Learned estimates of DFT results for real and hypothetical materials:

ordered W0.5Mo0.5Se1.5S0.5 in Pmn21; ML-G0W0 with spin-orbit coupling; predicted electronic band gap: 1.2 eV
P42/mnm ZnF2(110) on Fm-3m BaF2(110); ML-r2SCAN+rVV10 (remark: this method failed a lab check); W_sep: 0.6 J m⁻²
NaLa2SbO6 in P1, V_O center; ML-DD-RSH-CAM (remark: further charges may be stable); ε(+1/0) − E_v: 3.9 eV
K2BaHgSb2 in Pmc21; ML-hybrid DFT (HSE06); predicted electronic band gap: 0.5 eV
In in the Mo matrix (T = 550 K); ML-DFT (r2SCAN); Gibbs energy of GB segregation: -0.9 eV
Mg6Ti2Ga6O19 in C2, interstitial Mg diffusion, ion charge: 2, path: the easiest; ML-HSE06 on a learned potential's paths; migration barrier E_m: 1.0 eV
CaLa5Ga3 in P63/mcm; ML-DFT (r2SCAN) (remark: without LO-TO splitting); highest phonon wavenumber at q = 0 (without LO–TO splitting): 159 cm-1
BaAgSb in P63/mmc, N on Sb's site; ML-r2SCAN+rVV10 with HSE06 band edges (remark: further charges may be stable); ε(0/-1) − E_v: 0.2 eV